Estimates, from a fitted model

Columns: ML-estimated highest Raman-active frequency [cm⁻¹]; ML-estimated thermal conductivity k [W/(m K)]
O₄SnZr 762 11.7
Rb2KIn0.96Ce0.04F6 500 1.48
Mn₀.₄₅Zn₀.₁₈₃Fe₁.₉₄Pt₀.₄₂₇O₄ 669 5.3
I₈K₃V 223 0.450
K₀.₀₆Ir₀.₉₄O₂ 761 64
Ca3MgGe2O8 813 3.11
CaO₅SrY₂ 648 1.97
Bi₃Cl₃O₆W 781 0.99
Nd₀.₁₁Pr₀.₈₉ 125 8.3
Mg₂As₁.₀₄P₀.₉₆O₇ 1204 4.20
BH₂Na₃O₁₇P₄V₂ 1914 2.42
Dy₂Se₃ 210 1.48
Ce₀.₉₈Co₀.₀₂EuAs₀.₉₁P₀.₀₉O 384 1.66
C2/c K₀.₉₉Mn₀.₀₁Ca₀.₀₂Zn₀.₀₁FeS₁.₉₈ 408 3.21
O₉PtSi₃Sr 1065 2.90
LiPbS₅ 516 1.02